Rough figures, taken from calculations and perturbed at random.

The entry for vacancy-mediated Se diffusion on the S sublattice in bulk 2H-molybdenum disulfide (q=0) (remark: At the highest saddle the closed shell isn't the lowest electronic state; If the spin changes on the way, to 2 unpaired electrons, the barrier in r2SCAN could be as low as 2.49 eV; If the spin changes on the way, to 2 unpaired electrons, the barrier in HSE06 could be as low as 2.41 eV) records the approximate DFT (r2SCAN) highest transition state energy for dopant hopping as 2.06 eV.
This section concerns a lanthanum–oxygen divacancy in hexagonal lanthanum oxide (P-3m1) (remark: v_La–v_O(-5) may not be converged), whose transition level (3−/5−) above E_v in approximate hybrid DFT (HSE06) is about 5.34 eV.
We report the approximate DFT (r2SCAN) E_m in the (0 0 1) plane for migration of the He interstitial in bulk 2H-tungsten diselenide (q=0) as 0.6 eV.
What does approximate hybrid DFT (HSE06) give for the transition level (−/3−) above E_v of B on Mg's site next to a vacancy of Mg in MgO (Fm-3m) (remark: at or just beyond a band edge in HSE06)? 6.48 eV.
In this work, the valence band discontinuity ΔE_v (positive if higher in SrGeO3) for C2/c SrGeO3(100) on I-42d AgAlTe2(110) at the approximate r²SCAN+rVV10 with HSE06 band edges level is about -2.5 eV.
The approximate hybrid DFT (HSE06) functional places the donor level (+/0) above E_v for a substitutional In impurity at the Ga site adjacent to a substitutional Ti impurity at the Ga site in beta-gallium oxide (C2/m) at about 3.59 eV.
Note that the approximate hybrid DFT (HSE06) metastable double donor level (2+/+) below E_c for C on Ga's site next to C on N's site in wurtzite GaN (P63mc) is 3.49 eV.
Result for In migration by the vacancy mechanism in Rh (Fm-3m, fcc, on Rh's site, paired with a vacancy of Rh), approximate DFT (r2SCAN) level, highest transition state energy for dopant hopping: 1.5 eV.
Modelling Zn in place of Al or Ga at the interface of AlN on GaN(0001) (2.85×10¹⁴ per cm²) with approximate DFT (r2SCAN), one finds that the energy of partitioning from GaN into AlN is 0.3 eV.
If you need the segregation energy per defect for the Cu Σ9(114) GB with S segregated to the spacious substitutional site, approximate r²SCAN (VASP, on a learned potential's structure, cutoff ev: 450, mesh ang: 45) gives 0.21 eV.
For the Cu Σ9(221) GB with S substituted at the compressed site, the approximate LDA (VASP, on a learned potential's structure, mesh ang: 48) segregation energy per defect is -0.64 eV.
The transition level (+/−) above E_v for Zr on Si's site next to interstitial Na in α-quartz SiO2 (P3221) (remark: the host may rearrange around Zr_Si–Na_i(-1)), according to approximate hybrid DFT (HSE06), is 6.19 eV.
Turning to the interface of Si0.75Ge0.25 on Si(110) (remark: the alloy is an ordered stand-in), the approximate DFT (r2SCAN) valence band discontinuity ΔE_v (positive if higher in Si0.75Ge0.25) amounts to about 0.22 eV.
The predicted interfacial segregation energy relative to bulk InP for Sb substituting for As or P at the In0.5Ga0.5As/InP(001) interface (0.72×10¹⁴ per cm²), using approximate DFT (r2SCAN), is 0.0 eV.
